Estimated by a model fitted to DFT

{"compound": "TaN-terminated Ta₂N(101̄1) covered by Al₃Sc(111)", "method": "ML-estimated r2SCAN+rVV10", "remark": "this method has passed no lab check, and failed one on pairs that react", "work of separation [J/m²]": 2.52}
{"compound": "tetragonal zirconia-structured HfO₂(101) covered by Sr(111)", "method": "ML-estimated r2SCAN+rVV10", "remark": "this method failed a lab check: a work of adhesion's change between two substrates", "work of separation [J/m²]": 0.9}
{"compound": "SiO₂(001) [I4̄2d] covered by TiSi(110)", "method": "ML-estimated r2SCAN+rVV10", "remark": "this method failed a lab check: work of separation", "work of separation [J/m²]": 2.14}
{"compound": "P4/mmm TaRu(111) on Pm-3m AuZn(110)", "method": "ML-estimated r2SCAN+rVV10", "work of separation [J/m²]": 3.58}
{"compound": "ε-GaSe(0001) covered by KNdS₂(0001)", "method": "ML-estimated r2SCAN+rVV10", "work of separation [J/m²]": 0.18}
{"compound": "I4/mcm CuAl2(101) on Ibam SiS2(110)", "method": "ML-estimated r2SCAN+rVV10", "remark": "this method failed a lab check: work of separation", "work of separation [J/m²]": 0.26}
{"compound": "PtGe₂(110) covered by Ir₃Ge₇(100)", "method": "ML-estimated r2SCAN+rVV10", "work of separation [J/m²]": 1.97}
{"compound": "Pm-3m YMg(110) on C2/c Y2MoO6(110)", "method": "ML-estimated r2SCAN+rVV10", "remark": "this method failed a lab check: work of separation", "work of separation [J/m²]": 2.58}
{"compound": "P4/nmm ZrS(001) on I-4 ZnGa2S4(100)", "method": "ML-estimated r2SCAN+rVV10", "remark": "this method failed a lab check: work of separation", "work of separation [J/m²]": 0.8}
{"compound": "KBr(100) covered by Nb₃S₄(112̄0)", "method": "ML-estimated r2SCAN+rVV10", "remark": "this method failed a lab check: work of separation", "work of separation [J/m²]": 0.23}
{"compound": "cubic CuI(110) covered by Pd₇Se₄(010)", "method": "ML-estimated r2SCAN+rVV10", "remark": "this method failed a lab check: work of separation", "work of separation [J/m²]": 0.85}
{"compound": "MgO(100) covered by LiPd(101̄1)", "method": "ML-estimated r2SCAN+rVV10", "remark": "this method failed a lab check: work of separation", "work of separation [J/m²]": 0.81}
{"compound": "CaBr₂(110) covered by cubic TaN(100)", "method": "ML-estimated r2SCAN+rVV10", "remark": "this method failed a lab check: work of separation", "work of separation [J/m²]": 0.45}
{"compound": "Fm-3m Al(110) on Fd-3m Si(110)", "method": "ML-estimated r2SCAN+rVV10", "remark": "this method failed a lab check: work of separation", "work of separation [J/m²]": 1.99}
{"compound": "Pnnm Zr2Se(100) on I4/mmm Ba2ZrO4(110)", "method": "ML-estimated r2SCAN+rVV10", "remark": "this method failed a lab check: work of separation", "work of separation [J/m²]": 1.03}
{"compound": "TlSbTe₂(0001) covered by PbI₂(0001)", "method": "ML-estimated r2SCAN+rVV10", "work of separation [J/m²]": 0.21}